Neural-network predictions for real and hypothetical materials (not simulated directly).

We ran ML-r²SCAN shifted to the HSE06 gap on KPb2NpO6 (P21/c) and found that its photovoltaic efficiency limit of a 0.5 μm film from direct optical transitions is 8.7 %.
We ran ML-r²SCAN shifted to the HSE06 gap on ordered K6Ta0.5Nb0.5O6 (No. 148) and found that its photovoltaic efficiency limit of a 0.5 μm film from direct optical transitions is 3.4 %.
We ran ML-r²SCAN+rVV10 shifted to the HSE06 gap on AuCuSc2S4 (No. 187) and found that its photovoltaic efficiency limit of a 0.5 μm film from direct optical transitions is 5.9 %.
When C12H8Cl2CoP4Ge2 (No. 2) is calculated with ML-r²SCAN+rVV10 shifted to the HSE06 gap, the photovoltaic efficiency limit of a 0.5 μm film from direct optical transitions is 5.5 %.
We ran ML-r²SCAN shifted to the HSE06 gap on WFe3Mn3Y3O14 (No. 2) and found that its photovoltaic efficiency limit of a 0.5 μm film from direct optical transitions is 17.5 %.
When BeNa2CsH5 (No. 140) is calculated with ML-r²SCAN shifted to the HSE06 gap, the photovoltaic efficiency limit of a 0.5 μm film from direct optical transitions is 0.0 %.
When ordered Rb0.75K0.25TlCl2 (No. 166) is calculated with ML-r²SCAN+rVV10 shifted to the HSE06 gap, the photovoltaic efficiency limit of a 0.5 μm film from direct optical transitions is 0.0 %.
When W4Bi2Ag3Y11O33 (No. 33) is calculated with ML-r²SCAN shifted to the HSE06 gap, the photovoltaic efficiency limit of a 0.5 μm film from direct optical transitions is 0.4 %.
When PuRb2Cl5 (No. 62) is calculated with ML-r²SCAN+U shifted to the HSE06 gap, the photovoltaic efficiency limit of a 0.5 μm film from direct optical transitions is 0.4 %.
When UY2K2Se6 (No. 12) is calculated with ML-r²SCAN+rVV10 shifted to the HSE06 gap, the photovoltaic efficiency limit of a 0.5 μm film from direct optical transitions is 4.9 %.
We ran ML-r²SCAN+U+rVV10 shifted to the HSE06 gap on MnCeH2Cl8 (No. 2) and found that its photovoltaic efficiency limit of a 0.5 μm film from direct optical transitions is 21.2 %.
When MoSnO4 (No. 198) is calculated with ML-r²SCAN shifted to the HSE06 gap, the photovoltaic efficiency limit of a 0.5 μm film from direct optical transitions is 0.1 %.
When CoMnY2O6 (No. 148) is calculated with ML-r²SCAN+U shifted to the HSE06 gap, the photovoltaic efficiency limit of a 0.5 μm film from direct optical transitions is 3.7 %.
When SnK2S3 (No. 12) is calculated with ML-r²SCAN+rVV10 shifted to the HSE06 gap, the photovoltaic efficiency limit of a 0.5 μm film from direct optical transitions is 1.8 %.
When Ba4PtTi2O10 (Cmce) is calculated with ML-r²SCAN shifted to the HSE06 gap, the photovoltaic efficiency limit of a 0.5 μm film from direct optical transitions is 0.2 %.
We ran ML-r²SCAN shifted to the HSE06 gap on ScNaF4 (No. 88) and found that its photovoltaic efficiency limit of a 0.5 μm film from direct optical transitions is 0.0 %.
We ran ML-r²SCAN+rVV10 shifted to the HSE06 gap on Te15H15BrN2O3 (No. 2) and found that its photovoltaic efficiency limit of a 0.5 μm film from direct optical transitions is 23.9 %.
We ran ML-r²SCAN+rVV10 shifted to the HSE06 gap on Cs3Cd2I2F5 (I4/mmm) and found that its photovoltaic efficiency limit of a 0.5 μm film from direct optical transitions is 0.3 %.
When Mn2Rb14O9 (No. 147) is calculated with ML-r²SCAN+U shifted to the HSE06 gap, the photovoltaic efficiency limit of a 0.5 μm film from direct optical transitions is 17.8 %.
When PtIF3 (No. 1) is calculated with ML-r²SCAN+rVV10 shifted to the HSE06 gap, the photovoltaic efficiency limit of a 0.5 μm film from direct optical transitions is 15.1 %.
We ran ML-r²SCAN+rVV10 shifted to the HSE06 gap on CeLa2Rb2S6 (No. 12) and found that its photovoltaic efficiency limit of a 0.5 μm film from direct optical transitions is 6.2 %.
When PtNi4O6 (No. 47) is calculated with ML-r²SCAN shifted to the HSE06 gap, the photovoltaic efficiency limit of a 0.5 μm film from direct optical transitions is 1.8 %.
When Ag2V3Mn2CaO10 (No. 5) is calculated with ML-r²SCAN+U shifted to the HSE06 gap, the photovoltaic efficiency limit of a 0.5 μm film from direct optical transitions is 18.2 %.
We ran ML-r²SCAN+rVV10 shifted to the HSE06 gap on C7H4FeO2Te (No. 15) and found that its photovoltaic efficiency limit of a 0.5 μm film from direct optical transitions is 2.2 %.
We ran ML-r²SCAN+rVV10 shifted to the HSE06 gap on SbSnBSe4 (No. 4) and found that its photovoltaic efficiency limit of a 0.5 μm film from direct optical transitions is 17.9 %.
When AgBa8P5 (No. 82) is calculated with ML-r²SCAN+rVV10 shifted to the HSE06 gap, the photovoltaic efficiency limit of a 0.5 μm film from direct optical transitions is 29.1 %.
We ran ML-r²SCAN shifted to the HSE06 gap on UNa6O6 (No. 148) and found that its photovoltaic efficiency limit of a 0.5 μm film from direct optical transitions is 0.0 %.
We ran ML-r²SCAN+U shifted to the HSE06 gap on CdZnGeO4 (No. 36) and found that its photovoltaic efficiency limit of a 0.5 μm film from direct optical transitions is 2.1 %.
When LaGa3(BO3)4 (R32) is calculated with ML-r²SCAN shifted to the HSE06 gap + spin-orbit coupling, the photovoltaic efficiency limit of a 0.5 μm film from direct optical transitions is 0.0 %.
When UCs2As2S6 (No. 12) is calculated with ML-r²SCAN+rVV10 shifted to the HSE06 gap, the photovoltaic efficiency limit of a 0.5 μm film from direct optical transitions is 13.3 %.
We ran ML-r²SCAN shifted to the HSE06 gap on CdAl3H5O8 (No. 69) and found that its photovoltaic efficiency limit of a 0.5 μm film from direct optical transitions is 0.0 %.
When Hf2HCsN8 (No. 7) is calculated with ML-r²SCAN+rVV10 shifted to the HSE06 gap, the photovoltaic efficiency limit of a 0.5 μm film from direct optical transitions is 2.2 %.